Machine-learning estimates for known or invented materials.

Calculations on SnGe3Se8 in P1 with ML-PBEsol+U (remark: without LO-TO splitting) yield a maximum zone-center phonon frequency (no LO-TO splitting) of 307 cm-1.